Machine-learning estimates, not calculations

Calculations on TiW(100) [Fd-3m] [bcc (100)] covered by LaNi2(100) [Fd-3m] with ML-estimated r2SCAN+rVV10 yield a work of separation of 3.58 J/m².